ML estimates for real and hypothetical materials:

With an ML model of a learned potential, we obtain for glassy Y$_{0.73}$Si$_{0.27}$O$_{0.9}$N$_{0.49}$ a density of 4.66 g/cm3.

Calculations on BaGeP$_2$O$_8$ [C2/m, monoclinic] with ML-HSE06 yield a predicted band gap E$_g$ of 6.60 eV.

Calculations on Ru$_2$ZnAu [P2$_1$/m, monoclinic] with ML-r2SCAN yield an ω$_p$ of 4.44 eV.

Calculations on the NbNi$_3$–AlN(000-1) interface with ML-r2SCAN yield an interface energy E$_{int}$ of 2.45 J/m^2.